Surrogate-model predictions

- P4/nmm WO3(001) on R-3m Sb2Te3(0001): surrogate r2SCAN+rVV10 work of separation 0.28 J/m²
- RuGa2(001) [Fddd]/RbF(100) [Fm-3m] interface: surrogate r2SCAN+rVV10 work of separation 0.41 J/m²
- LaN(100) [Fm-3m]/AlAs(100) [F-43m] interface: surrogate r2SCAN+rVV10 work of separation 1.56 J/m²
- C2/m SrBi2O4(100) on P42/nmc ZrO2(001): surrogate r2SCAN+rVV10 work of separation 0.51 J/m²